Machine-learning estimates, not calculations

ML-estimated r2SCAN+rVV10 run on cubic Ag (110)/hexagonal Li₃P (10-10) interface (remark: this method failed a lab check: work of separation) finished: work of interfacial separation = 1.03 J/m2
ML-estimated r2SCAN+rVV10 run on monoclinic Cu₆Sn₅ (001)/orthorhombic DyCl₃ (001) interface (remark: this method failed a lab check: work of separation) finished: work of interfacial separation = 0.42 J/m2
ML-estimated r2SCAN+rVV10 run on Pm-3m TiIr3(100) on Im-3m Na(100) finished: work of interfacial separation = 1.8 J/m2
ML-estimated r2SCAN+rVV10 run on cubic PrCd (100)/monoclinic TaSb₂ (10-1) interface finished: work of interfacial separation = 2.25 J/m2